Machine-learning estimates, not calculations

At the ML-predicted r²SCAN+rVV10 level, the hexagonal ScB2(0001)/hexagonal MnAs(10-10) interface shows a work of separation W_sep of 2.9 J/m².
At the ML-predicted r²SCAN+rVV10 level, an Y(0001) coating on Al-terminated 312 MAX-structured Ti3AlC2(0001) (remark: this method has passed no lab check, and failed one on pairs that react) shows a work of separation W_sep of 3 J/m².
According to ML-predicted r²SCAN+rVV10, the B2 VTc(110)/tetragonal ZnSnAs2(110) interface (remark: this method failed a lab check: work of separation) has a work of separation W_sep of 2.8 J/m².
At the ML-predicted r²SCAN+rVV10 level, Fm-3m PaN(100) on I-42d ZnSiAs2(100) (remark: this method failed a lab check: work of separation) shows a work of separation W_sep of 1.2 J/m².
At the ML-predicted r²SCAN+rVV10 level, the hexagonal GaN(10-10)/orthorhombic CaTiO3(010) interface shows a work of separation W_sep of 1.5 J/m².
At the ML-predicted r²SCAN+rVV10 level, the tetragonal CdSnP2(100)/tetragonal Ba3In2O6(001) interface shows a work of separation W_sep of 0.8 J/m².
At the ML-predicted r²SCAN+rVV10 level, I4/mcm AgAuF4(110) on I-42d ZnGeP2(110) shows a work of separation W_sep of 1.2 J/m².
According to ML-predicted r²SCAN+rVV10, the cubic CoGa(110)/rhombohedral RbNdO2(10-14) interface (remark: this method failed a lab check: work of separation) has a work of separation W_sep of 0.8 J/m².
According to ML-predicted r²SCAN+rVV10, the hexagonal Ru(0001)/C15 YNi2(110) interface has a work of separation W_sep of 4.2 J/m².
According to ML-predicted r²SCAN+rVV10, the orthorhombic CrB(111)/fcc Pd(100) interface has a work of separation W_sep of 4.1 J/m².
At the ML-predicted r²SCAN+rVV10 level, the hexagonal MnTe(10-10)/chalcopyrite AgGaTe2(110) interface shows a work of separation W_sep of 0.4 J/m².
At the ML-predicted r²SCAN+rVV10 level, the hexagonal Nb2AlC(0001)/rhombohedral Ba3Nb2O8(0001) interface (remark: this method failed a lab check: work of separation) shows a work of separation W_sep of 1.4 J/m².
At the ML-predicted r²SCAN+rVV10 level, I4/mcm CoSn2(100) on C2/c LaNbO4(110) (remark: this method failed a lab check: work of separation) shows a work of separation W_sep of 0.7 J/m².
According to ML-predicted r²SCAN+rVV10, the rock-salt ThSe(100)/cubic ZnGa2O4(100) interface (remark: this method failed a lab check: work of separation) has a work of separation W_sep of 3 J/m².
At the ML-predicted r²SCAN+rVV10 level, the B2 HoRh(100)/cubic BaS(100) interface (remark: this method failed a lab check: work of separation) shows a work of separation W_sep of 1.2 J/m².
At the ML-predicted r²SCAN+rVV10 level, the Heusler Co2MnGe(110)/rutile IrO2(100) interface shows a work of separation W_sep of 3.4 J/m².